formula & symmetry & method & bulk modulus [GPa] \\
\hline
CoLa6PtRh2 & #146 & ML-r2SCAN & 46.1 \\